Neural-network predictions (not calculations)

rhombohedral DyRh4Si3 (space group No. 166) was studied in ML-r²SCAN, where its reflectance (dip in reflectance) equals 44.0 %.

orthorhombic AlCaGa2 (space group No. 62) was studied in ML-r²SCAN, where its reflectance (dip in reflectance) equals 50.7 %.

Within ML-r²SCAN, Ni2Hf2Br (space group C2/m) is found to have a reflectance (dip in reflectance) of 38.5 %.

Within ML-r²SCAN, monoclinic Hf4InIr4N4V7 (space group No. 12) is found to have a reflectance (dip in reflectance) of 50.6 %.

Within ML-r²SCAN, Ba4Mg2ZnSnIr3 (space group Cm) is found to have a reflectance (dip in reflectance) of 42.9 %.

orthorhombic NiPt5Sc6 (space group No. 71) was studied in ML-r²SCAN, where its reflectance (dip in reflectance) equals 20.3 %.

Within ML-r²SCAN, orthorhombic La6SbZn5 (space group No. 65) is found to have a reflectance (dip in reflectance) of 54.6 %.

Within ML-r²SCAN, Zr5MnRh4 (space group P4/mmm) is found to have a reflectance (dip in reflectance) of 40.2 %.

Within ML-r²SCAN, orthorhombic AuIn2La5 (space group No. 55) is found to have a reflectance (dip in reflectance) of 52.4 %.

rhombohedral AuBa2Bi4Pt5Sn (space group No. 166) was studied in ML-r²SCAN, where its reflectance (dip in reflectance) equals 42.7 %.

monoclinic Au2BiCa (space group No. 11) was studied in ML-r²SCAN, where its reflectance (dip in reflectance) equals 49.2 %.

triclinic Ag3BaSrY (space group No. 2) was studied in ML-r²SCAN, where its reflectance (dip in reflectance) equals 42.2 %.

Within ML-r²SCAN, orthorhombic Cu4La3Sn4 (space group No. 71) is found to have a reflectance (dip in reflectance) of 45.9 %.

hexagonal Bi4Ga6Sn (space group No. 187) was studied in ML-r2SCAN+rVV10, where its reflectance (dip in reflectance) equals 72.8 %.

Within ML-r²SCAN, tetragonal CuGeIr4Zn2 (space group No. 123) is found to have a reflectance (dip in reflectance) of 42.5 %.

trigonal AgCu4Nd (space group No. 156) was studied in ML-r²SCAN, where its reflectance (dip in reflectance) equals 48.7 %.

orthorhombic La2Si (space group No. 63) was studied in ML-r²SCAN, where its reflectance (dip in reflectance) equals 52.2 %.

Within ML-r²SCAN, orthorhombic Ag5Ga3Mg2 (space group No. 72) is found to have a reflectance (dip in reflectance) of 67.7 %.

Within ML-r²SCAN, orthorhombic InSiZr2 (space group No. 38) is found to have a reflectance (dip in reflectance) of 43.5 %.

Sc14Ni3Ga3 (space group P42/nmc) was studied in ML-r²SCAN, where its reflectance (dip in reflectance) equals 45.6 %.

monoclinic HfInPt (space group No. 13) was studied in ML-r²SCAN, where its reflectance (dip in reflectance) equals 46.7 %.

Within ML-r²SCAN, tetragonal AsNi5Sb (space group No. 123) is found to have a reflectance (dip in reflectance) of 39.2 %.

orthorhombic CaCo15CuLa2Ti5 (space group No. 38) was studied in ML-r²SCAN, where its reflectance (dip in reflectance) equals 54.8 %.

Within ML-r²SCAN, rhombohedral Au4Ca3In (space group No. 166) is found to have a reflectance (dip in reflectance) of 60.7 %.